Surrogate-model predictions

When the complex formed by the H interstitial and the vanadium interstitial in theta-aluminum oxide is calculated with ML-estimated HSE06, the binding energy (positive if they attract) (Fermi level at mid-gap) is 0.21 eV.

We ran ML-predicted HSE06 on the Y_Hf substitutional defect and a single P atom replacing Hf on neighbouring sites in HfO2 (Pca21) (remark: shallow levels aren't counted) and found that its +1/0 level below the conduction band minimum is 5.42 eV.

When a nearest-neighbor pair of interstitial Li and a Be atom at an interstitial site in wurtzite GaN (P63mc) is calculated with ML-estimated HSE06, the complex binding energy, Be_i(+2) + Li_i(+1) → Be_i–Li_i(+3) is -0.76 eV.

When one H atom in place of a host Si atom paired with substitutional Sb on the C site at nearest-neighbour distance in 4H-SiC is calculated with surrogate HSE06, the pair binding energy for a Fermi level at the conduction band's bottom is 3.66 eV.